hexagonal Cs$_3$Y$_2$I$_9$ (cesium yttrium iodide) [P6$_3$/mmc] by ML-r2SCAN and r2SCAN+rVV10 -> optical dielectric constant 3.57
triclinic C$_{20}$H$_{18}$F$_8$Au$_2$N$_4$O$_2$ [P$\bar{1}$] by ML-r2SCAN+rVV10 -> hole eff. mass 5.6 m_e
I4/m XeIF7(001) on Fm-3m BaS(100) by ML-r2SCAN+rVV10 with HSE06 band edges -> valence band offset ΔE$_v$ (positive if lower in the substrate) -3.23 eV
tetragonal Bi$_2$O$_2$ICl [P4mm] by ML-r2SCAN+D4 -> B$_0$ 41.8 GPa
monoclinic AgZn$_2$GaS$_4$ (silver zinc gallium sulfide) [Cm] by ML-r2SCAN+rVV10 -> κ$_L$ (avg., isotopically pure, 300 K, r2SCAN-BTE) 2.69 W m⁻¹ K⁻¹
monoclinic LaTaO$_4$ (lanthanum tantalum oxide) [P2$_1$/c], W$_{\mathrm{Ta}}$ by ML-r2SCAN with HSE06 band edges (remark: further charges may be stable) -> (0/1+) charge transition level above the VBM 3.82 eV
monoclinic PaO(PO$_4$) [C2/c] by ML-DFT-r2SCAN -> hole eff. mass 2.59 m_e
GaAs (001) covered by LaCu$_2$ by ML-r2SCAN with HSE06 band edges (remark: this method failed a lab check) -> φ$_{Bn}$ 0.28 eV
monoclinic LaSbS$_3$ [P2$_1$/m], (001) face by ML-r2SCAN+D4 -> valence band maximum below the vacuum level 5.62 eV
corundum-structured In$_2$O$_3$ (01$\bar{1}$2) with a Mo (110) overlayer by ML-r2SCAN+rVV10 (remark: this method failed a lab check) -> work of separation 2.88 J/m²
In4SnSe8 [R3m] by ML-HSEsol (remark: without LO-TO splitting) -> highest Γ-point phonon frequency 241 1/cm
AlGaN$_2$ (000$\bar{1}$) covered by HfIr$_3$ by ML-r2SCAN with HSE06 band edges (remark: this method failed a lab check) -> φ$_{Bn}$ 2.23 eV